Crystal	Symmetry	Case	Theory	Remark	Result
CdS1−xTex (x = 0.1875)/InxGa1−xAs (x = 0.5) on a (110) InP substrate	-	-	ML-HSE06 with spin–orbit coupling	this method failed a lab check	conduction band offset of In0.5Ga0.5As with respect to CdS0.8125Te0.1875 -0.08 eV
cubic CaS	Pm-3m	pair of S_Ca and Ca_S antisite defects, charge: 0	ML-r²SCAN	-	formation energy of a pair of neighbouring anti-site defects 4.26 eV
orthorhombic Ru2Ge3 (121)	Immm	-	ML-r²SCAN	-	work function Φ 4.65 eV
melt-quenched amorphous Si-Ti-Sr-O-N (cation ratio Si:Ti:Sr = 48:46:6, N/(N+O) = 0.45)	-	-	ML-r²SCAN	a learned potential made the glass	static k value 15.7